README: all listed values are machine-learned estimates of what the stated method would give and should not be cited as calculations or measurements. Some random noise has been added.

For a layer of Au (111) on a substrate of RuO$_{2}$ (100) (rutile structure) with O at 8.2 atoms per nm² sandwiched between them (remark: not checked against measurements), the work of separation after relaxation at the surrogate r²SCAN level of theory is 0.8 J/m2.
Method: surrogate r²SCAN; property: relaxed separation work (lower of the values for leaving the impurity on the film or on the substrate); structure: the CuAu (101)/V$_{2}$C (110) (ζ-Fe2N structure) interface after the addition of 11.7 S atoms per square nanometre (remark: not checked against measurements); value: 0.64 J/m2.
Turning to a layer of Au (001) on a substrate of In$_{2}$O$_{3}$ (110) (bixbyite structure) with O at a coverage of 1.11 ML sandwiched between them (remark: this method failed a lab check: a work of adhesion's change between two substrates), the surrogate r2SCAN+rVV10 relaxed film-substrate work of separation amounts to about 0.6 J/m2.
Note on Cu (001) on SnO$_{2}$ (110) (rutile structure) with N at a dose of 4.7e14 cm^-2 between them (remark: this method failed a lab check: a work of adhesion's change between two substrates): relaxed work of adhesion with surrogate r2SCAN+rVV10 is 1.0 J/m2.
Q: What is the surrogate r²SCAN relaxed separation work for the Bi (0001)/CoSi$_{2}$ (110) (fluorite structure) interface with 2.5 atoms/nm² of C (remark: not checked against measurements)? A: 0.72 J/m2.
The surrogate r2SCAN+rVV10 prediction for the relaxed work of adhesion of In$_{2}$O$_{3}$ (110) (bixbyite structure) coated with CuPd (110), with 1/4 ML of N at the boundary (remark: this method failed a lab check: a work of adhesion's change between two substrates) is 1.38 J/m2.
The entry for Ag (001) on Ti$_{2}$N (101) (anti-rutile structure) with N at 1/3 monolayer coverage where the two meet (remark: this method has passed no lab check, and failed one on pairs that react) records the surrogate r2SCAN+rVV10 relaxed work of separation (cost per unit area of detaching the film, with the impurity on the more favourable face) as 2.34 J/m2.
We report the surrogate r²SCAN relaxed work of adhesion for the Ag (111)/IrO$_{2}$ (110) (rutile structure) interface with 1.0e15 atoms/cm² of Si (remark: not checked against measurements) as 0.9 J/m2.
Note on TiN (001) bonded to Ta$_{2}$C (01$\bar{1}$2) (anti-CdI2 structure) with F impurities at 1.0e15 cm⁻² in between (remark: this method has passed no lab check, and failed one on pairs that react): work of separation (relaxed, with the impurity staying on whichever surface gives the lower energy) with surrogate r2SCAN+rVV10 is 1.07 J/m2.
Density functional theory with surrogate r²SCAN puts the work of separation (relaxed separated slabs minus the joined interface, per unit area, with the impurity on its preferred side) for a film of NiAl (110) on TiO2-terminated SrTiO$_{3}$ (001) (cubic perovskite structure) with 6.6e14 atoms/cm² of Cl at the interface (remark: not checked against measurements) at about 0.67 J/m2.
We consider Bi (0001) on B-terminated HfB$_{2}$ (0001) (aluminium diboride structure) with F at a coverage of 0.43 ML trapped beneath the film (remark: this method has passed no lab check, and failed one on pairs that react), for which the surrogate r2SCAN+rVV10 work of separation (relaxed, with the impurity staying on whichever surface gives the lower energy) is about 1.1 J/m2.
Surrogate r2SCAN+rVV10 work of separation (relaxed separated slabs minus the joined interface, per unit area, with the impurity on its preferred side) for Au (111) on Sc$_{2}$O$_{3}$ (110) (bixbyite structure) with O at a dose of 3.7e14 cm^-2 trapped beneath the film (remark: this method failed a lab check: a work of adhesion's change between two substrates): 1.0 J/m2.
Surrogate r2SCAN+rVV10 predicts the work of adhesion (energy per area to part the interface into relaxed surfaces, leaving the impurity where the energy is lower) for Cu (111) in contact with RuO$_{2}$ (110) (rutile structure) across an interface containing 12.8 atoms/nm² of O (remark: this method has passed no lab check, and failed one on pairs that react) to be 2.3 J/m2.
If surrogate r²SCAN is used for Sb (0001)/LaOBr (001) (matlockite structure) with Mn impurities at 2.9e14 cm⁻² between film and substrate (remark: not checked against measurements), the resulting work of adhesion (energy per area to part the interface into relaxed surfaces, leaving the impurity where the energy is lower) is 0.08 J/m2.
For In (101) on MgB$_{2}$ (10$\bar{1}$1) (aluminium diboride structure) with a sheet density of 1.0e15 Cl atoms per cm² between them (remark: not checked against measurements), surrogate r²SCAN gives the relaxed work of separation (cost per unit area of detaching the film, with the impurity on the more favourable face) as 0.3 J/m2.
Estimated relaxed separation energy per unit area for an overlayer of Pd (001) on W-terminated W$_{2}$B (001) (CuAl2 structure) with 9.7 C atoms per square nanometre at the buried interface (remark: not checked against measurements) (surrogate r²SCAN): 3.3 J/m2.
Note that the surrogate r2SCAN+rVV10 work of separation for the Ir (111)/ZrO$_{2}$ ($\bar{1}$11) (baddeleyite structure) junction incorporating B at an areal density of 13.5 nm^-2 (remark: this method failed a lab check: a work of adhesion's change between two substrates) is about 2.05 J/m2.
The value we adopt for the surrogate r2SCAN+rVV10 work of adhesion (energy per area to part the interface into relaxed surfaces, leaving the impurity where the energy is lower) of the Pd (111)/BaO (001) (rock salt structure) boundary decorated with 8.0e14 B atoms per square centimetre (remark: this method failed a lab check: a work of adhesion's change between two substrates) is 2.94 J/m2.
